# Values estimated by a neural network (not first-principles results)

Crystal, Space group, Theory, Remark, top zone-centre optical mode [cm^-1]
lanthanum tantalate (LaTaO4), "P21, #4", ML-DFT (r2SCAN), without LO-TO splitting, 865
lithium orthotantalate (Li3TaO4), "P-43n, #218", ML-DFT (r2SCAN), without LO-TO splitting, 822
LuNiBi3Sb2O10, I41/a, ML-r2SCAN+U, without LO-TO splitting, 652
Y20P4S5N6O10, "Pc, #7", ML-DFT (r2SCAN), without LO-TO splitting, 655